Sr4Be3(SeO4)F12 in P1 by ML-r2SCAN+rVV10 -> E_form -3.4 eV per atom